Machine-learning estimates, not calculations

| crystal | functional | remark | work of separation [J/m²] |
|---|---|---|---|
| film of Cu₂ZnGeS₄(110) (I-42m) on BaO(100) (Fm-3m) | ML-estimated r2SCAN+rVV10 | - | 0.54 |
| film of Ru(10-10) (P6₃/mmc) on Ni₃N(10-11) (P6₃22) | ML-estimated r2SCAN+rVV10 | - | 5.11 |
| film of Hf₂Si(211) (I4/mcm) on BaB₂O₄(11-20) (R3c) | ML-estimated r2SCAN+rVV10 | this method failed a lab check: work of separation | 1.22 |
| P-31c Ti6O(10-10) on R-3 Mo3Te4(10-11) | ML-estimated r2SCAN+rVV10 | - | 2.68 |
| film of HgCdTe₂(001) (P-4m2) [zincblende (100)] on RbF(100) (Fm-3m) | ML-estimated r2SCAN+rVV10 | - | 0.24 |
| film of NiMnSb(100) (F-43m) on SiC₂N₄(100) (Pn-3m) | ML-estimated r2SCAN+rVV10 | this method failed a lab check: work of separation | 1.21 |
| film of PdCoO₂(01-15) (R-3m) on Ge(100) (Fd-3m) | ML-estimated r2SCAN+rVV10 | this method failed a lab check: work of separation | 2.49 |
| film of LaRh₂(111) (Fd-3m) on CaGa₄O₇(100) (C2/c) | ML-estimated r2SCAN+rVV10 | this method failed a lab check: work of separation | 3.15 |
| film of CuAu₃(111) (Pm-3m) on MoO₂(10-1) (P2₁/c) | ML-estimated r2SCAN+rVV10 | - | 0.9 |
| film of Co(0001) (P6₃/mmc) on MoSi₂(001) (I4/mmm) | ML-estimated r2SCAN+rVV10 | - | 3.95 |
| P63/mmc V2AlC(0001) on R-3m Ba3As2O8(0001) | ML-estimated r2SCAN+rVV10 | this method failed a lab check: work of separation | 1.25 |
| Pnnm CuSe2(010) on Pbam Ru5Si3(010) | ML-estimated r2SCAN+rVV10 | - | 2.23 |
| film of Lu(10-11) (P6₃/mmc) on In(001) (I4/mmm) | ML-estimated r2SCAN+rVV10 | - | 2.45 |
| film of ScGe₂(021) (Cmcm) on AgCuS(110) (Cmcm) | ML-estimated r2SCAN+rVV10 | this method failed a lab check: work of separation | 1.42 |
| film of ScB₁₂(110) (Fm-3m) on HfZrO₄(001) (P2₁) [ferroelectric hafnia (100)] | ML-estimated r2SCAN+rVV10 | this method failed a lab check: work of separation | 2.51 |
| film of Ti₂AlN(10-10) (P6₃/mmc) on ZrTe(11-20) (P-6m2) | ML-estimated r2SCAN+rVV10 | - | 1.3 |
| film of TaNi₃(010) (Pmmn) on CdSe(10-10) (P6₃mc) | ML-estimated r2SCAN+rVV10 | this method failed a lab check: work of separation | 2.06 |
| P-3m1 PtTe2(0001) on R-3m NaHF2(01-12) | ML-estimated r2SCAN+rVV10 | this method failed a lab check: work of separation | 0.18 |
| film of WC(10-10) (P-6m2) on NiSb(10-10) (P6₃/mmc) | ML-estimated r2SCAN+rVV10 | - | 1.41 |
| film of LaPb₃(100) (Pm-3m) on BaCu₂O₂(001) (I4₁/amd) | ML-estimated r2SCAN+rVV10 | this method failed a lab check: work of separation | 1.61 |
| film of RbAu(110) (Pm-3m) on BN(110) (F-43m) | ML-estimated r2SCAN+rVV10 | - | 0.47 |
| Fm-3m Pt(111) on P4/mmm CoPt(100) | ML-estimated r2SCAN+rVV10 | - | 4.18 |
| P21/m MoTe2(001) on I4/mmm Th2N2Te(101) | ML-estimated r2SCAN+rVV10 | this method failed a lab check: work of separation | 0.57 |
| film of TiGe₂(111) (Fddd) on Au(111) (Fm-3m) | ML-estimated r2SCAN+rVV10 | - | 1.87 |
| film of Mn₂Au(001) (I4/mmm) on Mo₃B₂(110) (P4/mbm) | ML-estimated r2SCAN+rVV10 | - | 4.81 |
| P4/nmm ZrSiSe(001) on P63/mmc Nd(0001) | ML-estimated r2SCAN+rVV10 | - | 1.56 |
| Pm-3m YPt3(100) on Cmcm CrB(111) | ML-estimated r2SCAN+rVV10 | - | 4.1 |
| Al(001) in contact with anti-anatase-structured Mo₂N(100) | ML-estimated r2SCAN+rVV10 | this method has passed no lab check, and failed one on pairs that react | 2.86 |
| film of Ge(100) (Fd-3m) on CuInSe₂(110) (I-42d) | ML-estimated r2SCAN+rVV10 | - | 0.94 |
| film of AlN(11-20) (P6₃mc) on ZrS₃(001) (P2₁/m) | ML-estimated r2SCAN+rVV10 | - | 0.38 |
| P63/mmc Tl(10-10) on Im-3m Mo(110) | ML-estimated r2SCAN+rVV10 | - | 2.18 |
| film of Ti(0001) (P6₃/mmc) on ZnIn₂Se₄(001) (I-4) | ML-estimated r2SCAN+rVV10 | this method failed a lab check: work of separation | 2.94 |